Predictions of a model fitted to DFT for materials that may not exist.

According to ML-r2SCAN shifted to the HSE06 gap, NbCdPu2O8 (P-1) has an optical anisotropy Δn (589 nm) of 0.43.
At the ML-r²SCAN level, Ba5Mg4 (C2/m) shows a minimum Drude plasma frequency over polarization directions of 1.79 eV.
At the ML-r²SCAN level, Sc2ZrNb3 (Cmmm) shows a reflectivity at 450 nm of 50.8 %.
At the ML-HSE level, Be5Al6Si5As16 (P-4) shows an estimated minimum direct band gap of 1.69 eV.
According to ML-r²SCAN, ScZr6N9 (P2_1/c) has an E-modulus of 284 GPa.
According to ML-r2SCAN+rVV10, monoclinic CuAl(11-2)/hexagonal Hf(0001) has a Φ(CuAl) − Φ(Hf) of -0.19 eV.
According to ML-r²SCAN, Y7InPd3Pt3 (Cmmm) has a real part of the relative permittivity at 633 nm of -3.3.
According to ML-r2SCAN+U, LiAlW3O8 (P3m1) has a longitudinal sound velocity of 6.32 km/s.
According to ML-r2SCAN+rVV10 with HSE06 band edges, a chromium dopant on a copper site (Cr_Cu) in Cu2HgSiS2Se2 (C2) (growth conditions giving the lowest defect formation energy) (remark: further charges may be stable) has an energy of formation for net charge +1 with the electron chemical potential at the VBM of 0.93 eV.
At the ML-r2SCAN+U level, AlMnIO6 (P-31c) shows an average volume per atom of 10.8 Å^3/atom.
At the ML-r²SCAN level, a (111)-oriented surface of Mg6TeS5 (C2/m) shows an estimated surface bandgap Eg of 2.41 eV.
According to ML-r²SCAN, La2ZrO3 (I4_1md) has a CIE 1976 lightness of 66.2.
According to ML-r²SCAN, Ba2V12Ge7 (Imm2) has an ωp,min of 0.82 eV.
According to ML-r2SCAN+rVV10 shifted to the HSE06 gap, CaAgYTe3 (Cmcm) has a threshold energy for direct absorption of 10 per micrometer of 2.64 eV.
According to ML-r²SCAN, GaEuPS4 (I4_1/acd) has a Debye characteristic temperature from the first moment of the phonon spectrum of 438 K.
At the ML-r²SCAN level, Rh4GaC2S (P-6m2) shows an Im(ε) at 633 nm of 19.9.